Estimated by a model fitted to DFT

When LuVO4 (100)/BiPO4 (10-10) is calculated with surrogate r2SCAN+rVV10, the W_sep is 1.44 J m⁻².
When MoP (0001)/cubic ZnS (110) is calculated with surrogate r2SCAN+rVV10 (remark: this method failed a lab check: work of separation), the W_sep is 2.32 J m⁻².
When YPt3 (100)/Na4OI2 (001) is calculated with surrogate r2SCAN+rVV10 (remark: this method failed a lab check: work of separation), the W_sep is 0.78 J m⁻².
When R-3m SrSn2As2(0001) on R-3m Bi2Se3(0001) is calculated with surrogate r2SCAN+rVV10 (remark: this method failed a lab check: work of separation), the W_sep is 0.42 J m⁻².
When P42/mnm V8N(100) on P6/mmm TaB2(10-12) is calculated with surrogate r2SCAN+rVV10, the W_sep is 5.12 J m⁻².
When Fm-3m Ag(100) on C2/m In2Ge2O7(010) is calculated with surrogate r2SCAN+rVV10 (remark: this method failed a lab check: work of separation), the W_sep is 1.27 J m⁻².
We ran surrogate r2SCAN+rVV10 on YB12 (110)/YbIn (110) and found that its W_sep is 3.04 J m⁻².
We ran surrogate r2SCAN+rVV10 on Im-3m Mo(110) on C2/c ZnSiO3(110) (remark: this method failed a lab check: work of separation) and found that its W_sep is 1.99 J m⁻².
When cubic La (111)/NbAu2 (11-20) is calculated with surrogate r2SCAN+rVV10, the W_sep is 3.09 J m⁻².
We ran surrogate r2SCAN+rVV10 on Sn (110)/BaNbO3 (100) and found that its W_sep is 1.24 J m⁻².
We ran surrogate r2SCAN+rVV10 on Y (0001)/graphite-type C (0001) (remark: this method failed its lab check) and found that its W_sep is 1 J m⁻².
We ran surrogate r2SCAN+rVV10 on Co2MnGe (110)/LiTl (100) and found that its W_sep is 2.01 J m⁻².
We ran surrogate r2SCAN+rVV10 on CoAl (110)/CaSnO3 (001) (remark: this method failed a lab check: a work of adhesion's change between two substrates) and found that its W_sep is 2.38 J m⁻².
When P-3m1 HfSe2(0001) on F-43m BAs(111)A is calculated with surrogate r2SCAN+rVV10, the W_sep is 0.31 J m⁻².
When Cu (111)/BiOCl (001) is calculated with surrogate r2SCAN+rVV10 (remark: this method failed a lab check: a work of adhesion's change between two substrates), the W_sep is 0.44 J m⁻².
When Fm-3m ScSb(100) on P4/mmm MnIr(110) is calculated with surrogate r2SCAN+rVV10, the W_sep is 2.75 J m⁻².